monolayer Bi₂Te₃ in contact with Pd (111)
functional: ML-r2SCAN+rVV10 with HSE06 band edges
remark: this method failed a lab check
electron barrier: -0.41 eV

monolayer PtS₂ in contact with Cu₃Au (111)
functional: ML-r2SCAN+rVV10 with HSE06 band edges
remark: this method failed a lab check
electron barrier: 0.96 eV